{"compound": "BaLaMgTaO6", "space_group": "F-43m", "system": "(110) surface", "method": "ML-DFT (r2SCAN)", "ionization potential [eV]": 5.94}
{"compound": "amorphous Si67Y18C15 oxynitride with 5% N", "method": "ML-DFT (r2SCAN)", "remark": "a learned potential made the glass", "static dielectric constant": 6.20}
{"compound": "Nb3V in contact with amorphous ZrO2", "method": "ML-DFT (r2SCAN)", "remark": "a learned potential made the glass", "unrelaxed work of separation [J/m²]": 3.53}
{"compound": "Ca4Te3Se", "space_group": "P-4m2", "method": "ML-hybrid DFT (HSE06)", "estimated band gap [eV]": 3.36}
{"compound": "Bi3LaLi3Sr3Ba2Se3", "space_group": "P3m1", "method": "ML-DFT (r2SCAN)", "mean lattice thermal conductivity with one isotope of each element at 300 K by the Boltzmann equation in r2SCAN [W/(m K)]": 2.13}
{"compound": "InY2KS4", "space_group": "P2/m", "method": "ML-r2SCAN+rVV10", "formation energy [eV/atom]": -1.89}
{"compound": "BaP2TeO8", "space_group": "C2/m", "method": "ML-DFT (r2SCAN)", "electron effective mass [m_e]": 1.60}
{"compound": "Li3Mn5Si5Ni3Rh2", "space_group": "P63mc", "method": "ML-DFT (r2SCAN)", "formation energy [eV/atom]": -0.50}
{"compound": "amorphous Si75La15B10 oxynitride with 44% N", "method": "ML-r2SCAN+rVV10", "remark": "a learned potential made the glass", "Young's modulus [GPa]": 114}
{"compound": "Cu4NiSn2S7", "space_group": "P1", "system": "neutral S vacancy, S-rich", "method": "ML-DFT (r2SCAN)", "formation energy [eV]": 1.60}
{"compound": "SmP2O6(IO3)", "space_group": "Pbcm", "method": "ML-DFT (r2SCAN)", "electron effective mass [m_e]": 1.98}
{"compound": "Ba5Ca2Mg3ZnGa3", "space_group": "I4mm", "system": "(105) surface", "method": "ML-DFT (r2SCAN)", "work function [eV]": 2.63}
{"compound": "amorphous As33Ge24Se43", "method": "an ML model of a learned potential", "density [g/cm³]": 4.37}
{"compound": "BeCaGe", "space_group": "C2/m", "method": "ML-DFT (r2SCAN)", "mean linear thermal expansion at 300 K [ppm/K]": 13.8}
{"compound": "Hf5Sn3 on top of InGaP2(110)", "method": "ML-DFT (r2SCAN)", "interface energy [J/m²]": -0.26}
{"compound": "(211)-oriented InHf3 surface", "space_group": "Pm-3n", "method": "ML-DFT (r2SCAN)", "surface energy [J/m2]": 1.81}